Surrogate-model predictions

Q: What does ML-estimated r2SCAN+rVV10 give for Al₃Sc (111) on Y-terminated aluminium diboride-type YB₂ (112̄1) (remark: this method has passed no lab check, and failed one on pairs that react)?
A: The work of separation W_sep is 1.8 J/m2.

Task: estimate the ML-estimated r2SCAN+rVV10 result for Al₃Sc (111) on rutile-type IrO₂ (101) (remark: this method has passed no lab check, and failed one on pairs that react).
Answer: work of separation W_sep 4.8 J/m2

Q: What does ML-estimated r2SCAN+rVV10 give for Nb (110) on V-terminated A15-type V₃Si (001) (remark: this method has passed no lab check, and failed one on pairs that react)?
A: The work of separation W_sep is 4.2 J/m2.

Task: estimate the ML-estimated r2SCAN+rVV10 result for a KHoS₂ (101̄4) (R3̄m)/SnS (100) (Pnma) junction.
Answer: work of separation W_sep 0.6 J/m2

Task: estimate the ML-estimated r2SCAN+rVV10 result for Pm-3m HoTl(100) on Fm-3m CaF2(110) (remark: this method failed a lab check: work of separation).
Answer: work of separation W_sep 1.2 J/m2

Task: estimate the ML-estimated r2SCAN+rVV10 result for a V (100) (Im3̄m)/Ti₅Te₄ (110) (I4/m) junction.
Answer: work of separation W_sep 2.2 J/m2

Task: estimate the ML-estimated r2SCAN+rVV10 result for a Pt₃Te₄ (0001) (R3̄m)/Au (100) (Fm3̄m) junction.
Answer: work of separation W_sep 1.3 J/m2

Q: What does ML-estimated r2SCAN+rVV10 give for a SrZrO₃ (100) (Pm3̄m)/Ba₂CaWO₆ (110) (I4/m) junction?
A: The work of separation W_sep is 2.7 J/m2.

Task: estimate the ML-estimated r2SCAN+rVV10 result for a TbZn (100) (Pm3̄m)/SiO₂ (100) (I4̄2d) junction (remark: this method failed a lab check: work of separation).
Answer: work of separation W_sep 3.1 J/m2

Q: What does ML-estimated r2SCAN+rVV10 give for Pm-3m SmRh(100) on Pnma Cr3C2(001)?
A: The work of separation W_sep is 4.3 J/m2.

Task: estimate the ML-estimated r2SCAN+rVV10 result for a Te₂O₅ (100) (P2₁)/Y₂SiO₅ (111̄) (C2/c) junction.
Answer: work of separation W_sep 1.5 J/m2

Q: What does ML-estimated r2SCAN+rVV10 give for a NbSe₂ (0001) (P6₃/mmc)/ScVO₄ (100) (I4₁/amd) junction (remark: this method failed a lab check: work of separation)?
A: The work of separation W_sep is 0.4 J/m2.